Estimates for ideal, clean interfaces

Formula & Theory & Remark & Result \\
\hline
P6$_{3}$/mmc cobalt(10-10)/R-3m Sb$_{2}$Te$_{2}$Se(0001) stack & ML-r²SCAN+rVV10 & this method failed a lab check: work of separation & ideal work of separation (W$_{sep}$) 1.3 J m⁻² \\
P-6m2 LiPd(10-10)/P4/nmm zirconium monosulfide (001) stack & ML-r²SCAN+rVV10 & - & ideal work of separation (W$_{sep}$) 1.7 J m⁻² \\
yttrium(0001)/delafossite-structured PtCoO$_{2}$(01−12) interface & ML-r²SCAN+rVV10 & this method has passed no lab check, and failed one on pairs that react & separation work 4.1 J m⁻² \\
P4/mmm CoPt(001)/Pm-3m MgAu(100) stack & ML-r²SCAN+rVV10 & - & ideal work of separation (W$_{sep}$) 3.1 J m⁻² \\